Machine-learning estimates for known or invented materials (not simulated directly).

Calculations on Ti6Ir5Au [Cmmm, orthorhombic] with ML-DFT-r2SCAN yield a N(E_F) including spin-orbit coupling of 0.81 per eV per atom.